Learned estimates of DFT results for possibly hypothetical materials (not calculations)

Calculations on Cu2Al [I4/mmm] with ML-DFT (r2SCAN) yield an enthalpy of formation of -0.19 eV per atom.
Calculations on GdInS3 [Pnma] with ML-DFT (r2SCAN) yield an enthalpy of formation of -1.54 eV per atom.
Calculations on Mn4NbAl4 [R-3m] with ML-DFT (r2SCAN) yield an enthalpy of formation of -0.23 eV per atom.
With ML-r2SCAN+rVV10, we obtain for Mn12VZn4Se15S3 [P-1] an enthalpy of formation of -0.91 eV per atom.